crystal; space group; theory; formation energy [eV per atom]
Na18Y4S3I6O8; Fm-3m; ML-r2SCAN meta-GGA; -1.86
LaY2Mg3Ir2Pd; Amm2; ML-r2SCAN meta-GGA; -0.70
Ca2Al9In9Ir4; P2/m; ML-r2SCAN meta-GGA; -0.49
BaGdO; P4/mmm; ML-r2SCAN meta-GGA; -1.97
Ca3YCu4Pd16; Imm2; ML-r2SCAN meta-GGA; -0.44
Hf2CdTe; P63/mmc; ML-r2SCAN meta-GGA; -0.27
Na2ScGaCl6; P3m1; ML-r2SCAN+rVV10; -1.99
SrGaGeN3; Cc; ML-r2SCAN meta-GGA; -0.68
Y4Zn3Sb; R-3m; ML-r2SCAN meta-GGA; -0.58
RaSr4Te5O15; P4/mmm; ML-r2SCAN+U; -2.08
Ba4Zn3Ge20; Pbcm; ML-r2SCAN meta-GGA; -0.28
Ba2ZnIn6O12; C2/c; ML-HSE06 hybrid DFT; -1.85